Estimated by a model fitted to DFT

According to surrogate r2SCAN+rVV10, the 413 MAX phase AlTi4N3(0001)/rhombohedral RbPrSe2(10-11) interface (remark: this method failed a lab check: work of separation) has a work of separation of 1.29 J/m².
According to surrogate r2SCAN+rVV10, the rock-salt InTe(111)/cubic LuRh2(100) interface has a work of separation of 2.6 J/m².
At the surrogate r2SCAN+rVV10 level, Pnma SrRuO3(010) on Pnma NaMgF3(010) (remark: this method failed a lab check: work of separation) shows a work of separation of 1.86 J/m².
At the surrogate r2SCAN+rVV10 level, P4/mbm Nb3B2(111) on Pm-3m LaMg(100) shows a work of separation of 2.79 J/m².
According to surrogate r2SCAN+rVV10, the orthorhombic CaTiO3(100)/tetragonal ZnGeP2(110) interface has a work of separation of 1.21 J/m².
At the surrogate r2SCAN+rVV10 level, the TaN(10-10) [P-6m2]/hexagonal InGaO3(0001) interface (remark: this method failed a lab check: work of separation) shows a work of separation of 1.11 J/m².
According to surrogate r2SCAN+rVV10, the anti-ThCr2Si2-type Gd2BiO2(103)/trigonal MgBe2N2(0001) interface (remark: this method failed a lab check: work of separation) has a work of separation of 0.78 J/m².
According to surrogate r2SCAN+rVV10, P63/mmc Zr(10-11) on P4/nmm CaHCl(001) (remark: this method failed a lab check: work of separation) has a work of separation of 0.57 J/m².
According to surrogate r2SCAN+rVV10, the WC-type MoP(10-11)/cubic CoSi(110) interface has a work of separation of 3.32 J/m².
At the surrogate r2SCAN+rVV10 level, R-3m Ge4As2Te7(0001) on P63/mmc GaS(0001) shows a work of separation of 0.22 J/m².
At the surrogate r2SCAN+rVV10 level, the hexagonal HfB2(0001)/rhombohedral Bi2Se3(0001) interface (remark: this method failed a lab check: work of separation) shows a work of separation of 3 J/m².
According to surrogate r2SCAN+rVV10, Fm-3m Ag(111) on Cmce Ga(111) has a work of separation of 1.78 J/m².
At the surrogate r2SCAN+rVV10 level, the bcc Na(111)/fcc Au(100) interface shows a work of separation of 1.75 J/m².
According to surrogate r2SCAN+rVV10, the half-Heusler YPtSb(110)/rhombohedral GaF3(01-12) interface has a work of separation of 0.85 J/m².
At the surrogate r2SCAN+rVV10 level, the fcc Al(111)/bcc Na(111) interface shows a work of separation of 0.8 J/m².
According to surrogate r2SCAN+rVV10, the tetragonal HgCdTe2(001) [zincblende (100)]/cubic RbCl(100) interface has a work of separation of 0.25 J/m².